Estimates for ideal, clean interfaces

According to ML-predicted r2SCAN+rVV10, the Sr(111)/orthorhombic perovskite-type CaZrO3(001) interface (remark: this method failed a lab check: a work of adhesion's change between two substrates) has a work of interfacial separation per unit area of 0.75 J/m².

At the ML-predicted r2SCAN+rVV10 level, MgS(100) with a CoSi2(110) overlayer (remark: this method failed a lab check: work of separation) shows an interface separation energy of 0.72 J/m².

At the ML-predicted r2SCAN+rVV10 level, BaNiF6(10-10) with a Ni3Si(100) overlayer (remark: this method failed a lab check: work of separation) shows an interface separation energy of 2.21 J/m².

According to ML-predicted r2SCAN+rVV10, Pd4S(100) with a Ni5Ge3(110) overlayer has an interface separation energy of 3.51 J/m².

According to ML-predicted r2SCAN+rVV10, I4/mmm Gd2BiO2(001) on Cmc21 Bi2SiO5(110) (remark: this method failed a lab check: work of separation) has an interface separation energy of 2.85 J/m².

According to ML-predicted r2SCAN+rVV10, BeS(110) with a BiGaO3(100) overlayer has an interface separation energy of 1.13 J/m².

At the ML-predicted r2SCAN+rVV10 level, Nb2C(100) with a Fe(100) overlayer shows an interface separation energy of 3.74 J/m².

At the ML-predicted r2SCAN+rVV10 level, SrN2O6(111) with a Nb4AlC3(0001) overlayer (remark: this method failed a lab check: work of separation) shows an interface separation energy of 4.27 J/m².

At the ML-predicted r2SCAN+rVV10 level, Fd-3m MgSc2S4(100) on Fd-3m Si(100) shows an interface separation energy of 1.32 J/m².

At the ML-predicted r2SCAN+rVV10 level, RbF(100) with a HfMo2(111) overlayer (remark: this method failed a lab check: work of separation) shows an interface separation energy of 1.13 J/m².

At the ML-predicted r2SCAN+rVV10 level, RbSmSe2(10-14) with a ZnTe(110) overlayer shows an interface separation energy of 0.36 J/m².

At the ML-predicted r2SCAN+rVV10 level, TiSe(10-10) with a TiN(100) overlayer shows an interface separation energy of 0.7 J/m².

At the ML-predicted r2SCAN+rVV10 level, YB2(10-11) with a Fe2B(001) overlayer shows an interface separation energy of 3.66 J/m².

At the ML-predicted r2SCAN+rVV10 level, Ru(0001) with a V5Si3(100) overlayer shows an interface separation energy of 5.24 J/m².

At the ML-predicted r2SCAN+rVV10 level, TiSi2(111) [Fddd] with a Rh(111) overlayer shows an interface separation energy of 4.55 J/m².

At the ML-predicted r2SCAN+rVV10 level, OsAl2(101) with a ZnSiO3(010) overlayer shows an interface separation energy of 1.69 J/m².

According to ML-predicted r2SCAN+rVV10, LiF(100) with a Cr5B3(001) overlayer (remark: this method failed a lab check: work of separation) has an interface separation energy of 1.2 J/m².

At the ML-predicted r2SCAN+rVV10 level, P3121 Te(10-10) on I-42m Cu2CdSnTe4(001) shows an interface separation energy of 0.33 J/m².

According to ML-predicted r2SCAN+rVV10, NaRhO2(10-14) with a TaC(100) overlayer (remark: this method failed a lab check: work of separation) has an interface separation energy of 2.85 J/m².

According to ML-predicted r2SCAN+rVV10, hexagonal GaN(0001)B with a Co2Al9(101) overlayer (remark: this method failed a lab check: work of separation) has an interface separation energy of 3.05 J/m².

According to ML-predicted r2SCAN+rVV10, Ca3VN3(010) with a SrAg5(0001) overlayer (remark: this method failed a lab check: work of separation) has an interface separation energy of 1 J/m².

At the ML-predicted r2SCAN+rVV10 level, TaO2(101) with a Hf(10-10) overlayer shows an interface separation energy of 3.26 J/m².

According to ML-predicted r2SCAN+rVV10, Fm-3m Cu(111) on C2/m Ti8Se3(001) has an interface separation energy of 2.79 J/m².

At the ML-predicted r2SCAN+rVV10 level, C2/m NbAs2(20-1) on Fm-3m CeO2(111) (remark: this method failed a lab check: work of separation) shows an interface separation energy of 1.09 J/m².